Estimated by a model fitted to DFT

compound  space group  system  theory  remark  result
wurtzite ZnO  P63mc  F on O's site next to Mo on Zn's site  surrogate DFT-HSE06  shallow levels aren't counted  transition level above valence band (+3/+2) 1.21 eV
θ-Al<sub>2</sub>O<sub>3</sub>  -  hydrogen-yttrium pair (H<sub>i</sub>–Y<sub>Al</sub>)  surrogate DFT-HSE06  shallow levels aren't counted  transition level above valence band (+1/-1) 4.26 eV
4H-CSi  -  cobalt-fluorine pair (Co<sub>i</sub>–F<sub>C</sub>)  ML-estimated DFT-HSE06  shallow levels aren't counted  transition level above valence band (+4/+3) 0.12 eV
rutile GeO<sub>2</sub>  -  beryllium-manganese pair (Be<sub>i</sub>–Mn<sub>Ge</sub>)  ML-predicted DFT-HSE06  shallow levels aren't counted  transition level above valence band (+3/+2) 0.47 eV